RhNbF₈ [C2/m] by ML-r2SCAN+rVV10 shifted to the HSE06 gap → Abbe coefficient 25.7
NdTaO4 [P21/c] by ML-r2SCAN shifted to the HSE06 gap → Abbe coefficient 34.2
FeSbSe3 [C2/m] by ML-r2SCAN+rVV10 shifted to the HSE06 gap → Abbe coefficient 5.83
CsNaOsCl6 [P312] by ML-r2SCAN+rVV10 shifted to the HSE06 gap → Abbe coefficient 13.7
Rb₃ScS₃ [C2/m] by ML-r2SCAN+rVV10 shifted to the HSE06 gap → Abbe coefficient 17.5
Sr₂YGaO₅ [P2₁/c] by ML-r2SCAN shifted to the HSE06 gap → Abbe coefficient 43.4
Rb₄Mn₂AsP₃O₁₂ [P4̄2c] by ML-r2SCAN shifted to the HSE06 gap → Abbe coefficient 50.7
SnGe₂O₆ [Pbcn] by ML-r2SCAN shifted to the HSE06 gap → Abbe coefficient 40.4
Fr6Si10O23 [Amm2] by ML-r2SCAN shifted to the HSE06 gap → Abbe coefficient 69
Ru(HPO₃)₂ [P3̄m1] by ML-r2SCAN+rVV10 shifted to the HSE06 gap → Abbe coefficient 32.5
AcGeTaO₆ [P3̄1c] by ML-r2SCAN shifted to the HSE06 gap → Abbe coefficient 41.4
CsN₃Se₂O₄ [P2₁/c] by ML-r2SCAN shifted to the HSE06 gap → Abbe coefficient 17.6
NiN2O6 [C2/c] by ML-r2SCAN+U shifted to the HSE06 gap → Abbe coefficient 33.3
La2B4O9 [P1] by ML-r2SCAN shifted to the HSE06 gap → Abbe coefficient 74
cesium pertechnetate [Pnma] by ML-r2SCAN shifted to the HSE06 gap → Abbe coefficient 24.4
MnPtSeO6 [P-31c] by ML-r2SCAN+U shifted to the HSE06 gap → Abbe coefficient 14.1
BaMnF₆ [P3̄1c] by ML-r2SCAN shifted to the HSE06 gap → Abbe coefficient 44.6
LaAsOS₂ [P2₁/c] by ML-r2SCAN shifted to the HSE06 gap → Abbe coefficient 9.4
PdTiF6 [P-31c] by ML-r2SCAN shifted to the HSE06 gap → Abbe coefficient 24.1
C12H12Pa4O8P2Zn2 [P21/c] by ML-r2SCAN+rVV10 shifted to the HSE06 gap → Abbe coefficient 10.2
KUBr₅ [C2/c] by ML-r2SCAN+U shifted to the HSE06 gap → Abbe coefficient 23.0
C₂₆H₂₆Ge₂ [P1̄] by ML-r2SCAN+rVV10 shifted to the HSE06 gap → Abbe coefficient 23.9
NaMo(TeO₄)₂ [P3̄] by ML-r2SCAN+U shifted to the HSE06 gap → Abbe coefficient 13.4
C₁₅H₁₀ClFO₂Se [P1̄] by ML-r2SCAN+rVV10 shifted to the HSE06 gap → Abbe coefficient 14.5
CaLa₂O₄ [Pmmn] by ML-r2SCAN+U shifted to the HSE06 gap → Abbe coefficient 36.1
LuAgO₂ [R3̄m] by ML-r2SCAN shifted to the HSE06 gap + spin-orbit coupling → Abbe coefficient 20.1
Sr₂NiTe₃ [P3̄m1] by ML-r2SCAN+rVV10 shifted to the HSE06 gap → Abbe coefficient 6.7
ScSiO₂N [P6₃cm] by ML-r2SCAN shifted to the HSE06 gap → Abbe coefficient 34.9
Sn₄SF₆ [P2₁2₁2₁] by ML-r2SCAN shifted to the HSE06 gap → Abbe coefficient 12.5
Ba₂MnSi₂O₇Br [Cmc2₁] by ML-r2SCAN+U shifted to the HSE06 gap → Abbe coefficient 34.2
NiHg(CO₃)₂ [P2₁/c] by ML-r2SCAN shifted to the HSE06 gap → Abbe coefficient 32.6
Ba₃Sc₂O₅Cl₂ [I4/mmm] by ML-r2SCAN+rVV10 shifted to the HSE06 gap → Abbe coefficient 41.1